Within ML-HSE06 + spin-orbit coupling, In0.3125Ga0.6875As0.75Sb0.25/In0.375Al0.625P0.125Sb0.875 on InAs(110) (remark: this method failed a lab check) is found to have a CBM of In0.375Al0.625P0.125Sb0.875 relative to In0.3125Ga0.6875As0.75Sb0.25 of 1.19 eV. Within ML-HSE06 + spin-orbit coupling, an AlAs/InP heterostructure grown on InP(001) (remark: this method failed a lab check) is found to have a CBM of InP relative to AlAs of -0.33 eV.